formula; space group; system; functional; result
Mg3(S2)4; R-3, #148; point defect v_{S} (q = 0), at the S-rich extreme; ML-r2SCAN+U; unrelaxed formation energy E_f 1.21 eV
Co2CaPtO6; P2_1/c, #14; -; ML-r²SCAN; logarithmic volume derivative of the magnetic moment 0.29
Cs2Sc2In2Se7; R-3m, #166; -; ML-r²SCAN; electron effective mass in the ab plane 0.36 mₑ
ScMg2Ag; Cmcm, #63; -; ML-r²SCAN; second-order elastic constant C44 32.1 GPa
Zr4Ni3Sb2Au3; Cmmm, #65; -; ML-r²SCAN; interband ε2 at 0.5 eV 46
TiCrAlC; P-3m1, #164; -; ML-r²SCAN; Fermi-level density of states 0.387 per eV per atom
Ba14Ca2NbAg7Au8; P21/m; -; ML-r²SCAN; max. plasma freq. 1.72 eV
Sc10SiSeS10; R3m, #160; -; ML-r²SCAN; density of states at the Fermi energy 0.417 per eV per atom